Estimates from a network trained on simulations for real and hypothetical materials

VPt contact to silicon(111), with B segregation by ML-r2SCAN => interfacial energy 0.25 J/m^2
amorphous hafnium tantalum niobium oxide (Hf0.9Ta0.06Nb0.04O2.05) by ML-r2SCAN (remark: a learned potential made the glass) => εs 19.6
MgLa2MoO6 (P21/c, #14) by ML-r2SCAN+U => hole effective mass 8.3 m0
film of a-Al0.9Zn0.1O1.45 on gallium antimonide by ML-r2SCAN with hybrid band edges (remark: a learned potential made the glass; this method failed a lab check) => electron injection barrier 2.04 eV
Cr2In2Ge (P-3m1), (0001) surface by ML-r2SCAN => surface energy per unit area 0.76 J/m^2
titanium nitride (001)–magnesium tungstate (010) (wolframite type) interface by ML-r2SCAN+rVV10 with HSE06 band edges => n-type Schottky barrier 0.25 eV
Sb on AlN(0001) by ML-r2SCAN with HSE06 band edges (remark: this method failed a lab check) => n-type Schottky barrier 1.91 eV
Ti7Tc3O20 (I41md, #109) by ML-r2SCAN+U => hole effective mass 4.6 m0
Zr2Ag contact to aluminum arsenide (001) by ML-r2SCAN with HSE06 band edges (remark: this method failed a lab check) => n-type Schottky barrier 0.60 eV
stack with a mixed oxide of titanium (75%) and barium (25%) between amorphous SiO2 and amorphous HfO2 by ML-r2SCAN (remark: a learned potential made the glass; this method failed a lab check; the HfO2 is largely crystalline) => change in threshold voltage -0.495 V
cobalt aluminate (110)/zinc telluride (110) by ML-r2SCAN+rVV10 with HSE06 band edges => barrier height for holes going from CoAl2O4 to ZnTe -1.84 eV
Mo2Pt (I4/mcm, #140), (103) surface plane by ML-r2SCAN => electron work function 4.46 eV
Hf5P4 (I4/m, #87) by ML-HSE06 => predicted VBM–CBM gap 0.00 eV
Ga6MnAl2 (P-62m, #189) by ML-r2SCAN => shear modulus 22.9 GPa
nickel carbide (01-12)/copper dialuminide (110) junction by ML-r2SCAN+rVV10 (remark: this method failed a lab check) => interface separation energy 4.35 J/m^2
Mg14ZnNi2Pd2O19 (C2/c, #15), Zn vacancy by ML-r2SCAN with HSE06 band edges (remark: further charges may be stable) => acceptor ionization energy (0/−) 0.50 eV